Machine-learning estimates, not calculations

| Compound | Space group | System | Theory | Remark | Result |
|---|---|---|---|---|---|
| polar orthorhombic HfO2 | - | Sc on Hf's site next to interstitial Co | ML-HSE06 | - | fixed-charge binding energy for Sc_Hf(-1) + Co_i(-1) → Sc_Hf–Co_i(-2) 0.15 eV |
| bixbyite Sc2O3 | - | Hf atom at an interstitial site carrying total charge +4 | surrogate r2SCAN | - | migration barrier 2.38 eV |
| 4H-SiC | - | one Be atom in an interstitial position with an extra O atom between lattice sites as its nearest neighbour | estimated HSE06 | - | binding energy (positive if they attract) (Fermi level at the conduction band's bottom) 0.86 eV |
| zinc-blende CdTe | - | interstitial Re atoms in charge state -1 | ML-HSE06 | - | diffusion barrier 0.98 eV |
| zinc-blende GaP | F-43m | N substituting for P immediately neighbouring F at a site normally held by P | surrogate HSE06 | - | defect-pair binding energy for F_P(-2) + N_P(0) → F_P–N_P(-2) 0.46 eV |
| TiC | Fm-3m | Ca on Ti moving with a neighbouring V_Ti, rock-salt | ML-r2SCAN | - | kinetic barrier to long-range diffusion 4.72 eV |
| rutile GeO2 | - | single Nb atom replacing Ge and the Li_Ge substitutional defect on neighbouring sites | surrogate HSE06 | shallow levels aren't counted | 0/-1 level relative to the VBM 1.02 eV |
| cubic diamond (C) | - | Ca_C-Si_C complex | ML-HSE06 | - | binding energy (positive if they attract) (Ca_C(+1) + Si_C(0) → Ca_C–Si_C(+1)) 1.26 eV |
| BN | F-43m | nearest-neighbour configuration of a single Al atom replacing B and a single Cl interstitial | surrogate HSE06 | - | reaction energy gain for Al_B(0) + Cl_i(+1) → Al_B–Cl_i(+1) 0.35 eV |
| HfZrO4 | Pc | Cu at a site normally held by Zr with Ta substituting for Hf as its nearest neighbour, an ordered alloy | ML-estimated HSE06 | - | equilibrium binding energy at the host's own trapped hole's level 0.15 eV |
| ZnO | P63mc | Ru migration by the interstitial mechanism, wurtzite, charge +3 | estimated r2SCAN | - | activation energy for migration 1.26 eV |
| β-Ga2O3 | - | nearest-neighbor pair of C on the O site and a B atom occupying a Ga site | surrogate HSE06 | - | complex binding energy for total charge -1 0.24 eV |
| NiSi2 | Fm-3m | vacancy-mediated Zn diffusion, fluorite-type, on Si's site, paired with a vacancy of Si | ML-r2SCAN | - | migration barrier 1.98 eV |
| cubic Y2O3 | Ia-3 | substitutional zinc on the yttrium sublattice beside germanium substituting for yttrium | estimated HSE06 | - | binding energy (attraction positive) for Ge_Y(-2) + Zn_Y(-1) → Ge_Y–Zn_Y(-3) -0.02 eV |
| crystalline InGaZnO4, with Ga and Zn ordered in rows | - | 1NN complex of the Sr-on-In substitution with a single Al atom replacing Zn | ML-HSE06 | - | charge-conserving binding energy for Al_Zn(+1) + Sr_In(0) → Al_Zn–Sr_In(+1) 0.1 eV |
| CuAu-I ordered InGaAs2 | P-4m2 | Ge on Ga's site next to Sn on In's site, an ordered alloy | ML-HSE06 | - | binding energy (positive if they attract) (Ge_Ga(+1) + Sn_In(+1) → Ge_Ga–Sn_In(+2)) -0.28 eV |
| α-quartz SiO2 | - | F-on-O substitution paired with substitutional Y on the Si site at nearest-neighbour distance | ML-estimated HSE06 | shallow levels aren't counted | distance of the +1/0 level below the conduction band 6.78 eV |
| HfSiO4 | - | mobile interstitial B carrying total charge +1, zircon-type | ML-predicted r2SCAN | - | migration energy 0.86 eV |
| diamond cubic Si | Fd-3m | Mn_i defect and Se occupying one Si site side by side | ML-predicted HSE06 | - | binding energy of the pair in charge state +2 0.42 eV |
| bulk 2H-MoS2 | - | substitutional Mn on the Mo site with the Fe interstitial as its nearest neighbour | ML-estimated HSE06 | - | binding energy (positive if they attract) (between neutral defects) 1.19 eV |
| beta-Si3N4 | - | Ca_Si-Re_Si complex | surrogate HSE06 | shallow levels aren't counted | 0/-1 level, VBM-referenced 2.04 eV |
| TiN | - | Re_N–V_N pair, rock-salt | ML-r2SCAN | - | migration barrier 3.71 eV |
| wurtzite GaN | - | Te-on-N substitution paired with substitutional Mn on the Ga site at nearest-neighbour distance | estimated HSE06 | shallow levels aren't counted | +2/+1 charge-state transition energy above the VBM 0.5 eV |
| 2H-WS2 | P63/mmc | Mo on W's site next to Re on W's site | estimated HSE06 | - | reaction energy gain for Mo_W(0) + Re_W(0) → Mo_W–Re_W(0) -0.12 eV |
| wurtzite AlN | - | 1NN complex of substitutional C on the N site with Te occupying one N site | estimated HSE06 | - | binding energy (positive if they attract) (Fermi level at the valence band's top) 0.2 eV |
| Ir (iridium) | - | vacancy-mediated vanadium diffusion on the Ir sublattice | ML-predicted r²SCAN | - | migration barrier 2.26 eV |
| Al2O3 | R-3c | vacancy-assisted Ta on Al sites (with V_Al), q = -1, corundum | ML-predicted r2SCAN | - | rate-limiting migration barrier 2.75 eV |
| rhombohedral LaAlO3 | R-3c | complex of the C interstitial and the Si-on-Al substitution at nearest-neighbour separation | surrogate HSE06 | - | binding energy of the neutral pair 1.98 eV |
| YOF | - | Cd(i) [0], rhombohedral | ML-predicted r2SCAN | - | rate-limiting migration barrier 1.37 eV |
| tetragonal SrTiO3 | I4/mcm | nearest-neighbor pair of interstitial iron and lanthanum at a strontium site | ML-estimated HSE06 | - | fixed-charge binding energy for La_Sr(+1) + Fe_i(+3) → La_Sr–Fe_i(+4) -0.14 eV |
| zinc-blende InP | - | Ga at a P site beside C at a P site | surrogate HSE06 | shallow levels aren't counted | ε(+1/0) − E_V 0.36 eV |
| ZnSe | - | -1 state of the interstitial As atom, zinc-blende | ML-estimated r2SCAN | - | migration barrier 0.7 eV |